K₂U₂SnTe₆ in C2/m, #12, Sn on the K site | ML-HSE06 (remark: further charges may be stable) | charge-state transition level (+/0) referenced to the VBM 0.94 eV
Bi₂Te₂S in R3̄m, #166, Cl interstitial | ML-DD-RSH-CAM (remark: further charges may be stable) | charge-state transition level (+/0) referenced to the VBM 0.53 eV
La3GaO6 in P2/c, Zr on La's site | ML-r2SCAN with HSE06 band edges (remark: further charges may be stable) | charge-state transition level (+/0) referenced to the VBM 4.77 eV
BeZnSi2P4 in I-4, Al on Be's site | ML-r2SCAN with HSE06 band edges (remark: further charges may be stable) | charge-state transition level (+/0) referenced to the VBM 1.93 eV
NaErTe₂ in R3̄m, #166, Er on the Na site | ML-r2SCAN with HSE06 band edges (remark: further charges may be stable; 4f levels left out) | charge-state transition level (+/0) referenced to the VBM 1.84 eV
zinc monoxide in P6₃mc, #186, Cl-for-O substitution | ML-HSE06 (remark: further charges may be stable) | charge-state transition level (+/0) referenced to the VBM 2.48 eV
yttrium aluminium garnet in Ia3̄d, #230, Zr-for-Y substitution | ML-DD-RSH-CAM (remark: further charges may be stable) | charge-state transition level (+/0) referenced to the VBM 6.11 eV
chromium disilicide in P6₂22, #180, P-for-Si substitution | ML-r2SCAN with HSE06 band edges (remark: further charges may be stable) | charge-state transition level (+/0) referenced to the VBM 1.12 eV